Machine-learning estimates:

Calculations on lithium iron dioxide in No. 10 (temp. 300 K) with ML-r²SCAN+U yield an isotopically pure lattice thermal conductivity of 7 W/(m K). Calculations on amorphous As40Ga6S48Si6 with ML-DFT-HSE06 (remark: a learned potential made the glass) yield a predicted gap without tail states of 2.3 eV. Calculations on a dititanium nitride(111) slab in No. 136 with ML-DFT-r2SCAN yield a work function of 4.2 eV. Calculations on SnHf4SiC2 in No. 187 with ML-DFT-r2SCAN yield a plasma frequency of 4.6 eV. Calculations on amorphous Si0.94N0.06 (2.479 g/cm3) with ML-r²SCAN+rVV10 (remark: a learned potential made the glass) yield a formation energy of 0.2 eV/atom. Calculations on the (111) surface of ZrSbIn2 in P4/mmm with ML-DFT-r2SCAN yield a work function of 4.1 eV. Calculations on cubic magnesium selenide (100) covered by enargite-type copper selenophosphate (010) with ML-r²SCAN+rVV10 with HSE06 band edges yield a valence offset (film less substrate) of 0.5 eV. With ML-r²SCAN+rVV10, we obtain for Rb2NaLaBr6 in Fm-3m a predicted band gap of 4.5 eV.